Surrogate-model predictions

- palladium(100) [Fm-3m]/TmAu(110) [Pm-3m] junction: ML-predicted r²SCAN+rVV10 work per unit area to separate the interface into two free surfaces 3.91 J m⁻²